# Learned estimates of DFT results for materials that may not exist

## Nb2Al4Fe3Ni5 (P21/m, no. 11)
ML-r²SCAN results
intrinsic resistivity at 300 K: 73 uOhm cm

## CaRhIn4 (P-6m2)
ML-r²SCAN results
intrinsic resistivity at 300 K: 21.3 uOhm cm